Machine-learning estimates, not calculations

Task: estimate the surrogate HSE06 result for a Ge–Ni defect pair (Ge$_{\mathrm{Al}}$–Ni$_{\mathrm{i}}$) in corundum (Al$_2$O$_3$) (remark: shallow levels aren't counted).
Answer: (4+/3+) CTL above the VBM 0.21 eV